Machine-learning estimates, not calculations

α-Al2O3 [R-3c], F on O's site next to P on O's site | ML-predicted HSE06 | binding energy (positive if they attract) (F_O(+1) + P_O(+4) → F_O–P_O(+5)) -0.97 eV
2H-aluminium nitride, defect pair of Zn at the Al position and C at the N position (Zn(Al)–C(N)) | ML-predicted HSE06 | binding energy (positive if they attract) (C_N(+4) + Zn_Al(0) → C_N–Zn_Al(+4)) 3.58 eV
HfSiO4 [I41/amd], Ge on Hf's site next to Ni on Hf's site | ML-estimated HSE06 | binding energy (positive if they attract) (Ge_Hf(+1) + Ni_Hf(0) → Ge_Hf–Ni_Hf(+1)) 0.32 eV
hexagonal gallium mononitride, defect pair of Co at an interstitial site and Ca at the Ga position (Co(i)–Ca(Ga)) | estimated HSE06 (remark: shallow levels aren't counted) | transition level below conduction band (+2/+1) 2.68 eV
2H-MoS2 [P63/mmc], Hf on Mo's site next to Sr on Mo's site | estimated HSE06 | binding energy (positive if they attract) (between neutral defects) 0.92 eV
zirconium oxide [P4_2/nmc], diffusion of interstitial W, tetragonal, +6 charge state | surrogate HSE06 | migration barrier 3.27 eV
diamond cubic elemental silicon [Fd-3m], defect pair of Cr at an interstitial site and a P substitutional (Cr(i)–P(Si)) | estimated HSE06 (remark: shallow levels aren't counted) | transition level below conduction band (+1/0) 0.03 eV
C [Fd-3m], La on C's site next to S on C's site | ML-predicted HSE06 (remark: shallow levels aren't counted) | transition level above valence band (+1/0) 4.1 eV